# Approximate values from a learned model (not simulated directly)

Calculations on Ce3Y4Sb3TeS3 in P-4m2 with ML-r2SCAN+rVV10 yield a universal anisotropy index of 0.8. With ML-r2SCAN, we obtain for YZrCo6B4 in Pmmm a universal anisotropy index of 0.11. Calculations on Ba2FeNb2O8(OH) in P21/m with ML-r2SCAN+U yield a universal anisotropy index of 0.3. With ML-r2SCAN, we obtain for Ba2Cd2As2Te in C2/m a universal anisotropy index of 0.5. With ML-r2SCAN, we obtain for CaAl7Ru14W7 in Pmm2 a universal anisotropy index of 0.11. With ML-r2SCAN, we obtain for WNi3Fe8 in P3m1 a universal anisotropy index of 0.25. Calculations on Ba8P3NCl4 in R-3m with ML-r2SCAN+rVV10 yield a universal anisotropy index of 0.6. Calculations on CaInSb in Cmcm with ML-r2SCAN yield a universal anisotropy index of 0.4. Calculations on BeIrSeO6 in P-31c with ML-r2SCAN yield a universal anisotropy index of 0.4. Calculations on YNi2GeSi in I4mm with ML-r2SCAN yield a universal anisotropy index of 0.22. With ML-r2SCAN, we obtain for La4NiRu in C2/m a universal anisotropy index of 2.1. With ML-r2SCAN+rVV10, we obtain for V3Se2 in Aem2 a universal anisotropy index of 1.5. Calculations on Ca3Th2MgAg2P4Ru3 in P1 with ML-r2SCAN yield a universal anisotropy index of 0.8. Calculations on Sc2Ir3Ga in P1 with ML-r2SCAN yield a universal anisotropy index of 0.4. With ML-r2SCAN, we obtain for Mg2PtPdIn4 in Pnn2 a universal anisotropy index of 1.2. Calculations on TiRuF6 in R-3 with ML-r2SCAN+U yield a universal anisotropy index of 5. With ML-r2SCAN, we obtain for CeMgIn in P-62m a universal anisotropy index of 0.4. Calculations on HfFe42Si4Ni14Ag3 in P4/mmm with ML-r2SCAN yield a universal anisotropy index of 1.7. With ML-r2SCAN, we obtain for Au2MgS3 in P-1 a universal anisotropy index of 3. With ML-r2SCAN, we obtain for TiMn2V6Ni4O19 in C2/c a universal anisotropy index of 0.11. With ML-r2SCAN+rVV10, we obtain for Li4Sn4Hg2Te7 in P21/c a universal anisotropy index of 1.0. With ML-r2SCAN, we obtain for Sc3RhPd2 in P4/mmm a universal anisotropy index of 0.19. With ML-r2SCAN, we obtain for CaPd2Sn in Pmmn a universal anisotropy index of 1.6. Calculations on GaSiP in P3m1 with ML-r2SCAN yield a universal anisotropy index of 0.3. With ML-r2SCAN+rVV10, we obtain for BaCuScSe3 in Amm2 a universal anisotropy index of 0.5. Calculations on Ba7Ta8O24 in P-3m1 with ML-r2SCAN yield a universal anisotropy index of 0.20. With ML-r2SCAN+rVV10, we obtain for Li2Mg2Si5O13 in P312 a universal anisotropy index of 0.6. With ML-r2SCAN, we obtain for Hf3Ni4Sn4 in Immm a universal anisotropy index of 0.4. With ML-r2SCAN, we obtain for Co2NPd6 in Fmmm a universal anisotropy index of 0.9. Calculations on Hf12Ti2In3Co16Ag in I-4m2 with ML-r2SCAN yield a universal anisotropy index of 0.05. Calculations on RaSnF6 in R-3m with ML-r2SCAN yield a universal anisotropy index of 1.2. With ML-r2SCAN, we obtain for RaHfS3 in Pnma a universal anisotropy index of 0.26.